Estimates, from a fitted model

For each compound: ML-estimated bandgap [electronvolts]; ML-estimated Young modulus [gigapascals]
Sn0.2Ag0.5Ge0.8S4Pb1.75 = 1.77, 42
Hf0.98Fe0.02O2 = 5.33, 270
KS3Sb = 2.07, 25
Eu5Al4Se10 = 2.07, 54
Ti4Ba6Tb2O17 = 3.76, 160
Ba1.96SmTaPd0.04O6 = 3.60, 180
monoclinic OsGeS (P21/c) = 1.21, 270
Cu3PS1.3Se2.7 = 1.61, 79
NiCoDy2O6 = 0.99, 190
monoclinic Ta2Cs3AsSe11 (Cc) = 1.48, 22
PdSn3Li2S8 = 1.42, 56
Pt3La2BaO10 = 1.65, 140
CuFe0.94Ni0.06S2 = 0.48, 64
Rb2Ti0.9Zr0.1Cu2S4 = 2.15, 52
Sn0.4Te0.2Pb0.8Se0.6 = 0.32, 50
ZrGeTe3.75S0.25 = 0.55, 47
EuSbCuS3 = 1.44, 54
KInTe2S0.02O5.98 = 4.03, 56
Bi2Zn3Se2 = 0.55, 51
SnHfO3 = 2.76, 78
InKCs2Cl6 = 4.83, 24
AgAl0.94In0.06S2 = 3.17, 57
AlSi0.8Ge0.2Se = 1.82, 59
Lu0.63Pr0.37VO4 = 3.46, 130